These calculated values have been blurred a little, so none is exact.

Approximate HSE06 | O on N's site next to a vacancy of N in BN (F-43m) (remark: O_N–v_N can rearrange into a lower defect; v_N can rearrange into a lower defect) | binding energy (positive if they attract) (O_N(+1) + v_N(+1) → O_N–v_N(+2)) | about -0.5 eV
Next is the (N<sub>O</sub> + Zr<sub>Sc</sub>) complex in bixbyite Sc<sub>2</sub>O<sub>3</sub> (remark: N_O–Zr_Sc(+5) has rearranged away from the named sites; N_O–Zr_Sc(+5) may not be converged), where approximate r2SCAN puts the binding energy (positive if they attract) (N_O(+4) + Zr_Sc(+1) → N_O–Zr_Sc(+5)) at -0.89 eV.
Question: For the (Sc<sub>Ga</sub> + v<sub>Ga</sub>) complex in GaN (gallium nitride) (remark: Sc_Ga–v_Ga can rearrange into a lower defect), what is the binding energy (positive if they attract) (Fermi level at mid-gap) in approximate HSE06? Answer: 0.3 eV.
For the (Zr<sub>Sc</sub> + v<sub>O</sub>) complex in cubic Sc<sub>2</sub>O<sub>3</sub> (Ia-3, #206), the binding energy (positive if they attract) (Zr_Sc(+1) + v_O(+2) → Zr_Sc–v_O(+3)) at the approximate HSE06 level of theory is -1.17 eV.
For the (F<sub>O</sub> + F<sub>O</sub>) complex in monoclinic ZrO<sub>2</sub>, the binding energy (positive if they attract) (F_O(+1) + F_O(+1) → F_O–F_O(+2)) at the approximate r2SCAN level of theory is about 0.2 eV.
With exchange and correlation described by approximate HSE06, the binding energy (positive if they attract) (Zr_Hf(-1) + v_O(-1) → Zr_Hf–v_O(-2)) for the (Zr<sub>Hf</sub> + v<sub>O</sub>) complex in monoclinic HfO<sub>2</sub> is 0.29 eV.
Going by approximate PBE0, the binding energy (positive if they attract) (C_O(-2) + Li_i(+1) → C_O–Li_i(-1)) for the (C<sub>O</sub> + Li<sub>i</sub>) complex in monoclinic HfO<sub>2</sub> (P2<sub>1</sub>/c, #14) should be about 1.1 eV.
Estimated binding energy (positive if they attract) (Ti_Si(0) + v_C(0) → Ti_Si–v_C(0)) for the (Ti<sub>Si</sub> + v<sub>C</sub>) complex in 4H-SiC (approximate r2SCAN): about 2.2 eV.
For the (Sn<sub>Ga</sub> + O<sub>i</sub>) complex in InGaZnO<sub>4</sub> (indium gallium zinc oxide) (P2/m, #10, ordered arrangement of the alloy atoms) (remark: Sn_Ga–O_i(+1) is lower with its parts further apart), the binding energy (positive if they attract) (Fermi level at mid-gap) expected from approximate HSE06 is about -0.28 eV.
With approximate HSE06, the binding energy (positive if they attract) (Fermi level at the valence band's top) for the (Se<sub>Si</sub> + Zn<sub>Si</sub>) complex in Si is 1.35 eV.
Turning to the (Y<sub>Al</sub> + H<sub>i</sub>) complex in AlN (aluminum nitride), the approximate PBE0 binding energy (positive if they attract) (Y_Al(0) + H_i(-1) → Y_Al–H_i(-1)) amounts to about 0.39 eV.
Entry for Ba on Hf's site next to W on Hf's site in monoclinic HfO2 (P21/c): approximate r2SCAN binding energy (positive if they attract) (Ba_Hf(-2) + W_Hf(+1) → Ba_Hf–W_Hf(-1)) = 0.83 eV.
